Estimates from a network trained on simulations for materials that may not exist

We ran ML-r2SCAN+rVV10 with HSE06 band edges on a tetragonal Ba2OTe (001)/monoclinic InNbO4 (010) junction and found that its valence-band edge of Ba2OTe above that of InNbO4 is 2.34 eV.